ZrWC2 (space group P63/mmc) / ML-r²SCAN / plasma frequency: 1.83 eV
Ni(001) on Li2O(110) (antifluorite structure) / ML-r2SCAN+rVV10 (remark: this method failed a lab check) / work of separation: 1.53 J/m²